# Neural-network predictions for real and hypothetical materials (not calculations)

When the (10$\bar{1}$10) facet of In$_{3}$Te$_{2}$ (R$\bar{3}$m, no. 166) is calculated with ML-r²SCAN, the vacuum work function is 4.31 eV.

We ran ML-r²SCAN+rVV10 on Li$_{3}$Ag$_{6}$Sb$_{3}$SO$_{12}$ (I$\bar{4}$, no. 82) and found that its bulk modulus is 79 GPa.

We ran ML-GGA-PBEsol on Y$_{14}$Mg$_{7}$Ta$_{3}$V$_{7}$N$_{29}$ (R$\bar{3}$m, no. 166) and found that its bulk modulus is 200 GPa.

When CsPd(MoO4)2 (C2) is calculated with ML-r²SCAN, the hole effective mass is 5.0 m_0.

We ran ML-r²SCAN with HSE06's shift on Si$_{0.58}$Y$_{0.42}$O$_{0.876}$N$_{0.609}$ glass (remark: a learned potential made the glass; this method failed a lab check) and found that its estimated Tauc optical gap is 4.53 eV.

When the (131) facet of Y$_{2}$ZnS (Cmcm, no. 63) is calculated with ML-r²SCAN+rVV10, the vacuum work function is 3.15 eV.

We ran ML-r²SCAN, quasi-harmonic to first order on HfZr$_{2}$O$_{6}$ (R$\bar{3}$m, no. 166) and found that its mean linear thermal expansion coefficient at 300 K from r2SCAN is 8.2 10⁻⁶/K.

When 81SnO$_{2}$-11ZnO-8WO$_{3}$ glass (mol%) is calculated with ML-r²SCAN+rVV10 (remark: a learned potential made the glass), the gravimetric density is 6.54 g/cm^3.

We ran ML-PBEsol+SOC on Ga3W (Cmcm) and found that its bulk resistivity at room temperature is 40.8 μΩ·cm.

We ran ML-r²SCAN on BaCu4Ge2ClF17 (I4mm) (remark: without LO-TO splitting) and found that its top zone-centre optical mode is 679 cm-1.

We ran ML-r²SCAN+rVV10 on Si$_{0.94}$Ba$_{0.06}$O$_{0.97}$N$_{0.647}$ glass (remark: a learned potential made the glass) and found that its gravimetric density is 2.84 g/cm^3.

We ran ML-r²SCAN+rVV10 with HSE06 band edges on orthorhombic CaH$_{2}$(001) with a monoclinic TaAs$_{2}$(20$\bar{1}$) overlayer, lattice match 3 (remark: this method failed a lab check) and found that its Schottky barrier Φ$_{n}$ is 1.94 eV.

We ran ML-r²SCAN on the (01$\bar{1}$2) facet of RaCdO$_{2}$ (P3$_{1}$21, no. 152) and found that its r²SCAN adsorption energy of H is -0.86 eV.

We ran ML-r²SCAN+rVV10 on Cr(110) on NiSi(011) (MnP structure) (remark: this method failed a lab check) and found that its work of separation W$_{sep}$ is 3.73 J m⁻².

We ran ML-r²SCAN on the (001) surface of Fr3CsLi4Mg4S8 (I-4m2) and found that its VBM depth below vacuum is 2.39 eV.

When the (010) facet of Cs$_{3}$VSe$_{4}$ (Pnma, no. 62) is calculated with ML-r²SCAN, the VBM depth below vacuum is 3.89 eV.

We ran ML-r²SCAN on LaRh6As4 (P-6m2) and found that its E$_{f}$ is -0.76 eV atom⁻¹.

When Rb3Cd2F7 (I4/mmm) is calculated with ML-GW (G0W0@HSE06), the estimated VBM–CBM gap is 8.18 eV.

When Mo$_{2}$S$_{5}$ (P3m1, no. 156) is calculated with ML-r²SCANh, the high-frequency dielectric constant is 9.4.

We ran ML-r²SCAN+rVV10 with HSE06 band edges on W(110) on LiGaO$_{2}$(010) and found that its Schottky barrier Φ$_{n}$ is 1.05 eV.

We ran ML-r²SCAN on Sc(IO$_{3}$)(SeO$_{4}$) (P3, no. 143) and found that its hole effective mass is 7.8 m_0.

We ran ML-r²SCAN on Rh$_{7}$Pt$_{4}$In (P3, no. 143) and found that its estimated VBM–CBM gap is 0.00 eV.

When Se2Cl2 (P21/c) is calculated with ML-r²SCAN+rVV10, the electron effective mass m* is 1.69 m_0.

We ran ML-r²SCAN on MnAuPd$_{6}$ (P4/mmm, no. 123) and found that its bare plasma frequency ω$_{pl}$ is 5.17 eV.

We ran ML-HSE on PbMnInBr$_{5}$ (C2/c, no. 15) and found that its estimated VBM–CBM gap is 3.64 eV.

We ran ML-DD-RSH-CAM on the Sb$_{Ba}$ defect in RbBaHgSb (F$\bar{4}$3m, no. 216) (remark: further charges may be stable) and found that its charge-state transition level (+/0) referenced to the VBM is 0.73 eV.

We ran ML-r²SCAN on Nb$_{2}$CrCu$_{4}$Ir (I$\bar{4}$3m, no. 217) and found that its bare plasma frequency ω$_{pl}$ is 2.38 eV.

When the layered hexagonal MgMoN$_{2}$(0001)/rhombohedral CaGa$_{2}$As$_{2}$(11$\bar{2}$0) interface, lattice match 3 is calculated with ML-r²SCAN+rVV10 (remark: this method failed a lab check), the work of separation W$_{sep}$ is 1.73 J m⁻².

When Sr$_{2}$NiUO$_{6}$ (Fm$\bar{3}$m, no. 225) is calculated with ML-HSE, the high-frequency dielectric constant is 4.19.

We ran ML-r²SCAN on CuPdF$_{4}$ (P2$_{1}$/c, no. 14) and found that its hole effective mass is 4.3 m_0.

When a Pd$_{2}$B contact to AlN(000$\bar{1}$) is calculated with ML-r²SCAN with HSE06 band edges (remark: this method failed a lab check), the Schottky barrier Φ$_{n}$ is 2.34 eV.

We ran ML-HSE06+SOC on the In$_{0.1875}$Ga$_{0.8125}$As/GaAs$_{0.6875}$P$_{0.3125}$ heterojunction on a (001) GaAs substrate (remark: this method failed a lab check) and found that its conduction band offset E$_{c}$(GaAs$_{0.6875}$P$_{0.3125}$) − E$_{c}$(In$_{0.1875}$Ga$_{0.8125}$As) is 0.36 eV.